Estimates for ideal, clean interfaces

film of CuAu(101) on Li₂SiO₃(100) | ML-r2SCAN+rVV10 (remark: this method failed a lab check: a work of adhesion's change between two substrates) | reversible work per unit area to separate the interface into two free surfaces 0.49 J m-2
film of Ag(111) on ScPO₄(100) | ML-r2SCAN+rVV10 (remark: this method failed a lab check: a work of adhesion's change between two substrates) | reversible work per unit area to separate the interface into two free surfaces 0.56 J m-2
hexagonal Zr(101̄1)/tetragonal PrOI(001) interface | ML-r2SCAN+rVV10 (remark: this method failed a lab check: work of separation) | work per unit area to separate the interface into two free surfaces 0.72 J m-2
cubic Si(111)/rocksaline MgMoN₂(0001) interface | ML-r2SCAN+rVV10 | work per unit area to separate the interface into two free surfaces 2.13 J m-2